Estimates from a network trained on simulations for possibly hypothetical materials (not simulated directly):

triclinic BaFe3GeLaO9 [P-1]
functional: ML-r2SCAN+U
predicted E_gap: 2.74 eV

triclinic GeLiO4Rh [P-1]
functional: ML-DFT (r2SCAN)
predicted E_gap: 1.85 eV

triclinic Au3O6Y [P-1]
functional: ML-DFT (r2SCAN)
predicted E_gap: 1.39 eV

K2Pm3Sm3Si2S14 [P2]
functional: ML-DFT (r2SCAN)
remark: 4f levels left out
predicted E_gap: 2.40 eV

cubic GaHo6Mg [Pm-3]
functional: ML-DFT (r2SCAN)
remark: 4f levels left out
predicted E_gap: 0.00 eV

tetragonal ILa3O2OsSbSi [P4/nmm]
functional: ML-r2SCAN+rVV10
predicted E_gap: 0.00 eV

SbB3O6 [Pa-3]
functional: ML-r2SCAN+rVV10
predicted E_gap: 5.31 eV

monoclinic Cs4Cu2HgO4 [P21/c]
functional: ML-r2SCAN+U
predicted E_gap: 2.01 eV